formula	method	result
CsS(011) covered by PtO2(110)	ML-r²SCAN+rVV10 with HSE06 band edges	Ev(PtO2) - Ev(CsS) -0.62 eV
P-3m1 TiS2(0001) on P-3m1 Pd3P2S8(0001)	ML-r²SCAN+rVV10 with HSE06 band edges	Ev(TiS2) - Ev(Pd3P2S8) 1.04 eV
ZnPdF6(01-12) covered by RhF3(0001)	ML-r²SCAN+rVV10 with HSE06 band edges	Ev(RhF3) - Ev(ZnPdF6) 1.81 eV
CuAlSe2(110) covered by AlGaAs2(100) [zincblende (110)]	ML-r²SCAN+rVV10 with HSE06 band edges	Ev(AlGaAs2) - Ev(CuAlSe2) 0.52 eV
F-43m BeTe(110) on F-43m CdSe(110)	ML-r²SCAN+rVV10 with HSE06 band edges	Ev(BeTe) - Ev(CdSe) 0.83 eV
As2Se3(010) covered by Ba2ZnBi2(011)	ML-r²SCAN+rVV10 with HSE06 band edges	Ev(Ba2ZnBi2) - Ev(As2Se3) 1.46 eV
P4mm BaTiO3(110) on Fd-3m ZnAl2O4(110), fit 2	ML-r²SCAN+rVV10 with HSE06 band edges	Ev(BaTiO3) - Ev(ZnAl2O4) 0.12 eV
Pmc21 InGaN2(100) [wurtzite (11-20)] on C2/c CaAl4O7(100)	ML-r²SCAN+rVV10 with HSE06 band edges	Ev(InGaN2) - Ev(CaAl4O7) 1.86 eV
Fm-3m Cs2SnCl6(110) on I-42d CuGaS2(110)	ML-r²SCAN+rVV10 with HSE06 band edges	Ev(Cs2SnCl6) - Ev(CuGaS2) -2.85 eV
Na3OCl(110) covered by PbF2(110), coincidence cell 2	ML-r²SCAN+rVV10 with HSE06 band edges	Ev(PbF2) - Ev(Na3OCl) -1.75 eV
CaMg2Bi2(0001) covered by GaP(111)B	ML-r²SCAN+rVV10 with HSE06 band edges	Ev(GaP) - Ev(CaMg2Bi2) -0.96 eV
ZnAl2Se4(100) covered by MgI2(0001)	ML-r²SCAN+rVV10 with HSE06 band edges	Ev(MgI2) - Ev(ZnAl2Se4) 0.72 eV